{"formula": "GaAs/Si0.09375Ge0.90625 on a (110) Ge substrate", "xc": "ML-HSE06 + spin-orbit coupling", "remark": "this method failed a lab check", "band offset VBM(GaAs) − VBM(Si0.09375Ge0.90625) [eV]": -0.5}
{"formula": "InAs0.9375P0.0625/InP on a (110) InP substrate", "xc": "ML-HSE06 + spin-orbit coupling", "remark": "this method failed a lab check", "band offset VBM(InAs0.9375P0.0625) − VBM(InP) [eV]": 0.6}